Estimated by a model fitted to DFT

At the ML-estimated HSE level, the Ti–F complex (Ti_Ge–F_i) in α-quartz GeO2 shows a binding energy of the complex (EF at midgap, positive if bound) of 0.44 eV.
According to surrogate HSE, the B–Fe complex (B_Al–Fe_Al) in wurtzite AlN has a binding energy of the complex (B_Al^{0} + Fe_Al^{-1} -> (B_Al–Fe_Al)^{-1}, positive if bound) of 0.24 eV.
According to surrogate HSE, interstitial Cu next to interstitial O in α-Al2O3 (R-3c) has a binding energy of the complex (Cu_i^{-1} + O_i^{-2} -> (Cu_i–O_i)^{-3}, positive if bound) of 0.17 eV.
At the surrogate HSE level, the Sr–H complex (Sr_Ga–H_i) in beta-Ga2O3 (C2/m) shows a binding energy of the complex (Sr_Ga^{-1} + H_i^{+1} -> (Sr_Ga–H_i)^{0}, positive if bound) of 0.74 eV.
At the ML-estimated HSE level, the Mg–H complex (Mg_La–H_i) in A-La2O3 shows a binding energy of the complex (Mg_La^{-1} + H_i^{+1} -> (Mg_La–H_i)^{0}, positive if bound) of 0.65 eV.
According to ML-predicted HSE, Al on Ga's site next to interstitial Cu in wurtzite GaN (P63mc) has a binding energy of the complex (neutral pair from neutral constituents, positive if bound) of 0.09 eV.
According to ML-estimated HSE, the Hf–vacancy complex (Hf_Zn–V_In) in indium gallium zinc oxide InGaZnO4 (P2/m) (ordered alloy) has a binding energy of the complex (Hf_Zn^{+2} + V_In^{0} -> (Hf_Zn–V_In)^{+2}, positive if bound) of 0.24 eV.
According to ML-estimated HSE, the P–Sn complex (P_O–Sn_Hf) in monoclinic HfO2 has a binding energy of the complex (Fermi level at the host's own trapped hole's level, positive if bound) of 0.03 eV.